Ca5Rh2 (R-3m) was studied in ML-DFT-r2SCAN, where its colour parameter L* equals 77.0.
Within ML-DFT-r2SCAN, Tl2EuN4O12 (P21) is found to have a valence-band separation E_v1 − E_v2 within the VBM spin channel of 0.005 eV.